ML estimates for possibly hypothetical materials (not first-principles results)

Q: What does ML-r2SCAN+rVV10 with HSE06 band edges give for Fe(110) on CaMoO4(001) (scheelite structure)?
A: The electron barrier is 0.69 eV.

Q: What does ML-r2SCAN+rVV10 with HSE06 band edges give for a Ga(010) coating on Pb-ended PbTiO3(100) (tetragonal perovskite type)?
A: The electron barrier is 1.36 eV.

Task: estimate the ML-r2SCAN+rVV10 with HSE06 band edges result for a CoAl(110) coating on ThO2(111) (fluorite type).
Answer: electron barrier 2.44 eV

Task: estimate the ML-r2SCAN+rVV10 with HSE06 band edges result for a Sc(0001) coating on LaScO3(100) (orthorhombic perovskite type).
Answer: electron barrier 1.14 eV

Task: estimate the ML-r2SCAN+rVV10 with HSE06 band edges result for Pt(111) on BiOCl(001) (matlockite structure).
Answer: electron barrier 0.59 eV

Q: What does ML-r2SCAN+rVV10 with HSE06 band edges give for an Ir(111) coating on YVO4(100) (zircon type)?
A: The electron barrier is 0.74 eV.

Task: estimate the ML-r2SCAN+rVV10 with HSE06 band edges result for a RuAl(110) coating on BaF2(110) (fluorite type).
Answer: electron barrier 3.31 eV

Task: estimate the ML-r2SCAN+rVV10 with HSE06 band edges result for Mg(0001) on LiCl(110) (rock salt structure).
Answer: electron barrier 3.32 eV

Task: estimate the ML-r2SCAN+rVV10 with HSE06 band edges result for a CuZn(110) coating on CaTiO3(001) (orthorhombic perovskite type).
Answer: electron barrier 0.27 eV

Task: estimate the ML-r2SCAN+rVV10 with HSE06 band edges result for a Ni(111) coating on HfGeO4(112) (scheelite type).
Answer: electron barrier 2.89 eV

Task: estimate the ML-r2SCAN+rVV10 with HSE06 band edges result for a Ta(110) coating on CdF2(110) (fluorite type).
Answer: electron barrier -0.02 eV

Task: estimate the ML-r2SCAN+rVV10 with HSE06 band edges result for a K(110) coating on B2O3(01−11) (trigonal boria type).
Answer: electron barrier 1.36 eV

Q: What does ML-r2SCAN+rVV10 with HSE06 band edges give for a Pd(001) coating on MgF2(110) (rutile type)?
A: The electron barrier is 3.41 eV.

Task: estimate the ML-r2SCAN+rVV10 with HSE06 band edges result for a Be(0001) coating on Ca-ended CaSnO3(010) (orthorhombic perovskite type).
Answer: electron barrier 0.38 eV

Task: estimate the ML-r2SCAN+rVV10 with HSE06 band edges result for a Cu3Au(111) coating on BAs(110) (zinc blende type).
Answer: electron barrier 1.48 eV

Q: What does ML-r2SCAN+rVV10 with HSE06 band edges give for a Mo(110) coating on Ta2O5(111) (B-type pentoxide type)?
A: The electron barrier is 0.82 eV.

Task: estimate the ML-r2SCAN+rVV10 with HSE06 band edges result for Re(0001) on WO3(001) (monoclinic tungsten trioxide structure).
Answer: electron barrier 0.21 eV

Q: What does ML-r2SCAN+rVV10 with HSE06 band edges give for a CuAu(101) coating on BeO(11−20) (wurtzite type)?
A: The electron barrier is 5.47 eV.

Q: What does ML-r2SCAN+rVV10 with HSE06 band edges give for a Ti(0001) coating on AlF3(11−20) (rhombohedral trifluoride type)?
A: The electron barrier is 3.15 eV.

Q: What does ML-r2SCAN+rVV10 with HSE06 band edges give for a Fe(110) coating on BaO(001) (rock salt type)?
A: The electron barrier is 0.68 eV.

Task: estimate the ML-r2SCAN+rVV10 with HSE06 band edges result for Pb(001) on HfGeO4(001) (scheelite structure).
Answer: electron barrier 1.43 eV

Q: What does ML-r2SCAN+rVV10 with HSE06 band edges give for a Tl(0001) coating on Li-ended LiAlO2(101) (γ-LiAlO2 type)?
A: The electron barrier is 2.59 eV.

Task: estimate the ML-r2SCAN+rVV10 with HSE06 band edges result for a Re(0001) coating on Ta2O5(100) (B-type pentoxide type).
Answer: electron barrier 1.13 eV

Task: estimate the ML-r2SCAN+rVV10 with HSE06 band edges result for a CoAl(110) coating on La2SiO5(100) (X1 oxyorthosilicate type).
Answer: electron barrier 2.69 eV